# Machine-learning estimates for materials that may not exist (not simulated directly)

ML-r²SCAN run on strontium zirconium trioxide (space group Pm-3m, #221), (111) slab, from the bulk band edges finished: ionization potential = 4.95 eV
ML-HSE06 + SOC run on In0.875Ga0.125As0.875Sb0.125/In0.125Al0.3125Ga0.5625Sb heterojunction, coherently strained to (001)-oriented InP (remark: this method failed a lab check) finished: electron barrier from the first layer into the second = 1.03 eV
ML-r²SCAN+rVV10 run on ZnAl2O4(001) with a Pb(111) overlayer (remark: this method failed a lab check) finished: work of separation = 0.44 J/m²
ML-r²SCANh run on Cd5Cu3H24Ir3Pd (space group Cc, #9) finished: estimated band gap = 1.93 eV
ML-HSE run on ZnBeSc(PO4)F4 (space group I-4m2) finished: estimated band gap = 6.67 eV
ML-r²SCAN+rVV10 run on CdB2SnAs4 (space group I-42m, #121) finished: mean linear thermal expansion at 300 K = 6.2 ppm/K
ML-r²SCAN run on Cs2GaNH2F4 (space group P21, #4), (120) slab finished: surface energy = 0.19 J/m²
ML-r²SCAN+rVV10 run on Pt(111) on N-ended TaN(0001) (tungsten carbide structure) (remark: this method failed a lab check) finished: work of separation = 2.61 J/m²
ML-r²SCAN with HSE06 band edges run on HfNi2Si2 contact on Ga2AsSb(110) (remark: this method failed a lab check) finished: electron barrier = 0.10 eV
ML-HSE run on TaSeCl3 (space group P2/c, #13) finished: electronic permittivity = 4.28
ML-HSE run on Sr4N6O19 (space group I23), O vacancy (remark: further charges may be stable) finished: transition level above valence band (+1/0) = 1.35 eV
an ML model of a dielectric-dependent hybrid + SOC run on SrSnO3/AgTaO3 on LaGaO3(001) (remark: this method failed a lab check) finished: electron barrier from the first layer into the second = -0.27 eV